Machine-learning estimates, not calculations

| crystal | symmetry | case | theory | result |
|---|---|---|---|---|
| zinc-blende GaAs | F-43m | P on As's site next to a vacancy of Ga | ML-predicted HSE06 hybrid DFT | binding energy Eb (energy released on pairing) for P_As[0] + V_Ga[3-] → (P_As-V_Ga)[3-] 0.1 eV |
| MgO | - | Cu–H defect pair (Cu_i–H_i) | ML-HSE06 hybrid DFT | binding energy Eb (energy released on pairing) for Cu_i[+] + H_i[-] → (Cu_i-H_i)[0] 1.24 eV |
| β-Ga2O3 | C2/m | Ag–As defect pair (AgGa–AsO) | ML-estimated HSE06 hybrid DFT | binding energy Eb (energy released on pairing) for Ag_Ga[-] + As_O[2+] → (Ag_Ga-As_O)[+] 3.28 eV |
| monoclinic HfO2 | - | C–Li defect pair (CO–LiHf) | ML-predicted HSE06 hybrid DFT | binding energy Eb (energy released on pairing) for C_O[2-] + Li_Hf[3-] → (C_O-Li_Hf)[5-] -1.92 eV |
| ZrHfO4 | Pc | Al–N defect pair (Al_Zr–N_i), modeled as an ordered alloy | estimated HSE06 hybrid DFT | binding energy Eb (energy released on pairing) for neutral pair from neutral constituents 2.49 eV |
| C | Fd-3m | Al on C's site next to interstitial Co | surrogate HSE06 hybrid DFT | binding energy Eb (energy released on pairing) for EF at the VBM 0.98 eV |
| 4H-SiC | P63mc | Bi on Si's site next to Pd on Si's site | ML-HSE06 hybrid DFT | binding energy Eb (energy released on pairing) for neutral pair from neutral constituents 1.93 eV |
| anatase TiO2 | I41/amd | Si–Mn defect pair (Si_Ti–Mn_i) | ML-predicted HSE06 hybrid DFT | binding energy Eb (energy released on pairing) for Si_Ti[0] + Mn_i[2+] → (Si_Ti-Mn_i)[2+] 0.54 eV |
| zinc-blende GaSb | F-43m | Te on Sb's site next to interstitial Mn | estimated HSE06 hybrid DFT | binding energy Eb (energy released on pairing) for neutral pair from neutral constituents 0.23 eV |
| alpha-quartz SiO2 | P3221 | C–O defect pair (C_i–O_i) | estimated HSE06 hybrid DFT | binding energy Eb (energy released on pairing) for C_i[2-] + O_i[2-] → (C_i-O_i)[4-] -1.66 eV |
| α-Al2O3 | R-3c | S on O's site next to interstitial Cu | ML-HSE06 hybrid DFT | binding energy Eb (energy released on pairing) for neutral pair from neutral constituents 0.75 eV |
| wurtzite ZnO | P63mc | K on Zn's site next to a vacancy of Zn | surrogate HSE06 hybrid DFT | binding energy Eb (energy released on pairing) for EF at the VBM 2.2 eV |